rhombohedral ZnAgNi₂Sc₄ (#166)
functional: ML-r²SCAN
shear elastic modulus: 41 GPa

monoclinic Rh₅Hg₆Y₅S₄ (#12)
functional: ML-r²SCAN
formation energy: -1.0 eV atom⁻¹

Al₀.₅In₀.₅As–Zn₀.₃₇₅Hg₀.₆₂₅Se heterointerface grown on AlAs₀.₁₈₇₅Sb₀.₈₁₂₅(110)
functional: ML-HSE06 + SOC
remark: this method failed a lab check
CBM of Hg₀.₆₂₅Zn₀.₃₇₅Se relative to In₀.₅Al₀.₅As: -0.8 eV

cubic V₂Sc₂O₇(110) surface (#227)
functional: ML-r²SCAN
surface energy: 1.0 J m-2

CaAlF5 (C2/c), O on F's site
functional: ML-HSE06
remark: further charges may be stable
E(0/−1) - E_VBM: 4.0 eV

crystalline HfN gate electrode on amorphous HfO₂
functional: ML-r²SCAN
remark: a learned potential made the glass; this method failed a lab check
eWF: 3.5 eV

Sb₂Te₃(0001) on top of Y₆WO₁₂(101̄1), coincidence cell 3
functional: ML-r2SCAN+rVV10
remark: this method failed a lab check
W_sep: 0.4 J m-2

rhombohedral Pd₄Ca₃(101̄0) surface (#148)
functional: ML-r²SCAN
surface energy: 1.0 J m-2

crystalline Zr₃TaN₄ gate electrode on amorphous ZrO₂
functional: ML-r²SCAN
remark: a learned potential made the glass; this method failed a lab check
eWF: 3.7 eV

Pt₂Ge on top of 4H-SiC(0001)
functional: ML-r2SCAN with HSE06 band edges
remark: this method failed a lab check
Φ_Bn: 1.8 eV

cubic AgSc₃C(211) surface (#221)
functional: an ML model of the study of adsorption in HSE06+D4 (starting from r2SCAN's structures)
energy of adsorption of hydrogen from D4-corrected HSE06: -1.3 eV

CaHfO₃–PbTi₀.₅Hf₀.₅O₃ heterointerface grown on BiAl₀.₂₅Sc₀.₇₅O₃(001)
functional: an ML model of a dielectric-dependent hybrid + SOC
remark: this method failed a lab check
CBM of PbHf₀.₅Ti₀.₅O₃ relative to CaHfO₃: -2.2 eV